CrMgO4 in Cmmm, no. 65; ML-r²SCAN; vibrational free energy F_vib at T = 600 K: -13 meV per atom
CdCa2N2 in Cmc21, no. 36; ML-r2SCAN+rVV10; vibrational free energy F_vib at T = 600 K: -90 meV per atom
LuBiOS2 in P4/nmm; ML-r2SCAN+rVV10; vibrational free energy F_vib at T = 600 K: -141 meV per atom
MgBiF6 in R-3, no. 148; ML-r²SCAN; vibrational free energy F_vib at T = 600 K: -111 meV per atom
VFeO4 in Cmmm; ML-r²SCAN; vibrational free energy F_vib at T = 600 K: -27 meV per atom
Cu3Nd2RbS5 in Cmcm, no. 63; ML-r²SCAN; vibrational free energy F_vib at T = 600 K: -170 meV per atom
MgSb2F12 in P-1, no. 2; ML-r2SCAN+rVV10; vibrational free energy F_vib at T = 600 K: -72 meV per atom
Bi9Nb5Lu6O35 in P2/c, no. 13; ML-r²SCAN; vibrational free energy F_vib at T = 600 K: -80 meV per atom
SrCl2 in P4/n, no. 85; ML-r2SCAN+rVV10; vibrational free energy F_vib at T = 600 K: -184 meV per atom
LaPtBN in P4/nmm; ML-r²SCAN; vibrational free energy F_vib at T = 600 K: -93 meV per atom
Ta3NpRb2O12 in Cmm2, no. 35; ML-r2SCAN+U; vibrational free energy F_vib at T = 600 K: -83 meV per atom
SnC3NH4Cl2 in P-1, no. 2; ML-r2SCAN+rVV10; vibrational free energy F_vib at T = 600 K: 71 meV per atom